Surrogate-model predictions

At the ML-predicted r2SCAN+rVV10 level, fcc Al(111) covered by cubic ScB12(111) shows a work of separation (WoS) of 3.5 J/m^2. According to ML-predicted r2SCAN+rVV10, orthorhombic BaMgF4(010) covered by rhombohedral KSmS2(10-14) has a work of separation (WoS) of 0.7 J/m^2. According to ML-predicted r2SCAN+rVV10, orthorhombic YGe(111) covered by cubic BaMoO3(100) has a work of separation (WoS) of 2 J/m^2. At the ML-predicted r2SCAN+rVV10 level, hexagonal MnAs(10-10) covered by cubic TaIr3(110) shows a work of separation (WoS) of 3.7 J/m^2. At the ML-predicted r2SCAN+rVV10 level, Sr(001)/N-terminated Ta2N(0001) (remark: this method has passed no lab check, and failed one on pairs that react) shows an interfacial cleavage energy of 1.8 J/m^2. At the ML-predicted r2SCAN+rVV10 level, hexagonal Ta2GaC(0001) covered by cubic YH2(111) shows a work of separation (WoS) of 2.6 J/m^2. At the ML-predicted r2SCAN+rVV10 level, cubic C(110) covered by tetragonal CdSnAs2(110) shows a work of separation (WoS) of 2.4 J/m^2. At the ML-predicted r2SCAN+rVV10 level, hexagonal Ti(10-10) covered by 1T'-MoTe2(001) shows a work of separation (WoS) of 2 J/m^2. According to ML-predicted r2SCAN+rVV10, Ca(111)/Ta2C(01−11) (remark: this method has passed no lab check, and failed one on pairs that react) has an interfacial cleavage energy of 2 J/m^2. At the ML-predicted r2SCAN+rVV10 level, Y(0001) on LaOBr(001) (matlockite structure) (remark: this method failed a lab check: a work of adhesion's change between two substrates) shows an interfacial cleavage energy of 0.7 J/m^2. At the ML-predicted r2SCAN+rVV10 level, Mo(110)/MoB2(01−12) (remark: this method has passed no lab check, and failed one on pairs that react) shows an interfacial cleavage energy of 4.4 J/m^2. According to ML-predicted r2SCAN+rVV10, I4/mcm TiSb2(110) on P41212 TeO2(101) (remark: this method failed a lab check: work of separation) has a work of separation (WoS) of 1.5 J/m^2. According to ML-predicted r2SCAN+rVV10, Rh(001)/PtSi(011) (remark: this method has passed no lab check, and failed one on pairs that react) has an interfacial cleavage energy of 4.2 J/m^2. At the ML-predicted r2SCAN+rVV10 level, Pm-3m VIr3(111) on P-3m1 CaMg2Bi2(0001) (remark: this method failed a lab check: work of separation) shows a work of separation (WoS) of 2.1 J/m^2. At the ML-predicted r2SCAN+rVV10 level, I4/m Ti5Se4(100) on Fm-3m KBr(100) (remark: this method failed a lab check: work of separation) shows a work of separation (WoS) of 0.3 J/m^2. At the ML-predicted r2SCAN+rVV10 level, MoSi2-type TaNi2(001) covered by tetragonal TaTe4(110) shows a work of separation (WoS) of 2.1 J/m^2. According to ML-predicted r2SCAN+rVV10, Cmcm LaRh(010) on F-43m CuCl(110) (remark: this method failed a lab check: work of separation) has a work of separation (WoS) of 1.4 J/m^2. At the ML-predicted r2SCAN+rVV10 level, cubic Mo3Ga(111) covered by fcc Th(111) shows a work of separation (WoS) of 3.8 J/m^2. At the ML-predicted r2SCAN+rVV10 level, cubic ScPt(111) covered by hexagonal LaCu2(10-11) shows a work of separation (WoS) of 2.6 J/m^2. According to ML-predicted r2SCAN+rVV10, Pm-3n V3Si(110) on P63/mmc Ti2GaN(10-11) has a work of separation (WoS) of 3.6 J/m^2. According to ML-predicted r2SCAN+rVV10, cubic Na2Se(111) covered by hexagonal Nb2AlC(0001) (remark: this method failed a lab check: work of separation) has a work of separation (WoS) of 0.9 J/m^2. At the ML-predicted r2SCAN+rVV10 level, P42/mnm TaO2(110) on Pnnm Ti2Se(100) shows a work of separation (WoS) of 1.9 J/m^2. At the ML-predicted r2SCAN+rVV10 level, orthorhombic Ba2ZnSb2(110) covered by rhombohedral InSe(0001) shows a work of separation (WoS) of 0.3 J/m^2. According to ML-predicted r2SCAN+rVV10, Cu(001)/C49-structured TiSi2(010) (remark: this method has passed no lab check, and failed one on pairs that react) has an interfacial cleavage energy of 3.1 J/m^2.